Calculated results with some random noise added

| compound | space group | system | functional | remark | result |
|---|---|---|---|---|---|
| h-BN | P63/mmc | vacancy of B next to a vacancy of N | approximate hybrid DFT (HSE06) | the host may rearrange around v_B–v_N(-2); v_B can rearrange into a lower defect | pairing energy (positive = bound) for V_{B}′′ + V_{N}^{×} ⇌ (V_{B}-V_{N})′′ 5.52 eV |
| w-aluminum nitride | - | V_{Al}-Sc_{Al} associate | approximate hybrid DFT (HSE06) | Sc_Al–v_Al can rearrange into a lower defect; v_Al can rearrange into a lower defect | pairing energy (positive = bound) for neutral defects 0.33 eV |
| α-quartz silicon dioxide | P3_221 | As_{i} migration, q = +1, unpaired electrons: 2 | approximate DFT (r2SCAN) | The lowest form's or the saddle's largest moves, in the smaller cell and then in HSE06, add up to over 0.8 Å, so HSE06's value is less sure | barrier to migration in the [0 0 1] direction 0.29 eV |
| wurtzite gallium(III) nitride | - | N_{i}-B_{Ga} associate | approximate hybrid DFT (HSE06) | - | pairing energy (positive = bound) for neutral defects 1.88 eV |
| alpha-Al2O3 | R-3c | C on O's site next to Ga on Al's site | approximate hybrid DFT (HSE06) | - | pairing energy (positive = bound) for C_{O}^{×} + Ga_{Al}^{×} ⇌ (C_{O}-Ga_{Al})^{×} 0.62 eV |
| ZrO2 | P21/c | Pd migration by the interstitial mechanism, monoclinic, charge +2 | approximate hybrid DFT (HSE06) | - | migration barrier within the (1 0 0) plane 3.45 eV |
| ordered Hf0.5Zr0.5O2 | Pc | W_{Hf}-Al_{Hf} associate, an ordered alloy | approximate hybrid DFT (HSE06) | some electrons of Al_Hf–W_Hf(-4) may be the host's own; Al_Hf–W_Hf(-4) may not be converged; some electrons of W_Hf(-3) may be the host's own | pairing energy (positive = bound) for Al_{Hf}′ + W_{Hf}′′′ ⇌ (Al_{Hf}-W_{Hf})′′′′ 0.05 eV |
| rutile GeO2 | P42/mnm | vacancy of Ge next to interstitial H | approximate hybrid DFT (HSE06) | v_Ge–H_i can rearrange into a lower defect | charge-state transition level (2-/3-) referenced to the VBM 1.4 eV |
| AlAs | F-43m | Ga migration by the interstitial mechanism, zinc-blende, charge +1 | approximate hybrid DFT (HSE06) | - | energy barrier for three-dimensional migration 1.12 eV |
| 4H-silicon carbide | P6_3mc | P_{Si}-Mg_{Si} associate | approximate hybrid DFT (HSE06) | - | pairing energy (positive = bound) for Mg_{Si}^{×} + P_{Si}^{•} ⇌ (Mg_{Si}-P_{Si})^{•} 0.06 eV |
| bixbyite yttria | - | V_{Y}-F_{O} associate | approximate hybrid DFT (HSE06) | the host may rearrange around F_O–v_Y(+2); the host may rearrange around F_O–v_Y(+1) | charge-state transition level (2+/+) referenced to the VBM 0.47 eV |
| monoclinic HfO2 | P21/c | Si on Hf's site next to interstitial F | approximate hybrid DFT (HSE06) | the host may rearrange around Si_Hf–F_i(0); Si_Hf–F_i can rearrange into a lower defect | acceptor ionization energy (0/-) 0.95 eV |